Machine-learning estimates, not calculations

With estimated r2SCAN, we obtain for migration of interstitial Ge in Sc2O3 (Ia-3) (bixbyite, charge +4) a migration enthalpy of 2.06 eV.

Calculations on interstitial Re diffusion in SiGe (F-43m) (ordered zinc-blende, charge +1) with ML-HSE06 yield a migration barrier of 1.54 eV.

Calculations on Nb interstitial [+3] in BAs (zinc-blende) with ML-r2SCAN yield a migration barrier of 2.58 eV.

Calculations on Fe migration by the vacancy mechanism in ZnTe (F-43m) (zinc-blende, on Zn's site, paired with a vacancy of Zn, charge -2) with estimated r2SCAN yield a migration barrier of 1.35 eV.

Calculations on substitutional Se on the O sublattice diffusing with a O vacancy, q = 0 in TiO2 (anatase) with estimated r2SCAN yield a rate-limiting migration barrier of 2.85 eV.

Calculations on As migration by the interstitial mechanism in SiC (F-43m) (3C, charge -1) with ML-predicted r2SCAN yield a migration energy of 1.74 eV.

Calculations on Ir-site Te with an adjacent Ir vacancy in fcc Ir with ML-r2SCAN yield an activation energy for migration of 2.42 eV.

With ML-estimated HSE06, we obtain for diffusing Sn interstitials, q = 0 in MgO (rock-salt) a migration barrier of 0.67 eV.

With ML-predicted HSE06, we obtain for Ge interstitial in charge state +2 in cubic BN a migration barrier of 2.68 eV.

Calculations on mobile interstitial S with charge 0 in Y2O3 (bixbyite) with surrogate r2SCAN yield a migration barrier of 1.37 eV.

With ML-predicted r2SCAN, we obtain for Al on Nb moving with a neighbouring V_Nb in Nb (Im-3m) (bcc) a migration barrier of 0.98 eV.

Calculations on Ag interstitial in charge state +2 in ZrSiO4 (zircon-type) with ML-r2SCAN yield a migration barrier of 0.26 eV.

Calculations on Ni migration by the interstitial mechanism in HfO2 (Pca21) (polar orthorhombic, charge +3) with ML-predicted r2SCAN yield a migration energy of 2.8 eV.

With ML-r2SCAN, we obtain for S on the O site paired with a O vacancy with charge 0 in rutile SnO2 a migration barrier of 3.05 eV.

With estimated r2SCAN, we obtain for interstitial Sr in charge state +2 in Si2N2O (Cmc21) (orthorhombic) a diffusion barrier of 1.22 eV.

With ML-estimated r2SCAN, we obtain for Be(i) carrying total charge +2 in SnO (P4/nmm) (tetragonal) a migration enthalpy of 0.72 eV.

With ML-estimated r2SCAN, we obtain for the +1 state of Ni_i in Al2O3 (R-3c) (corundum) an activation energy for migration of 2.08 eV.

Calculations on O-site Se with an adjacent O vacancy with charge +2 in wurtzite BeO with estimated r2SCAN yield a diffusion barrier of 3 eV.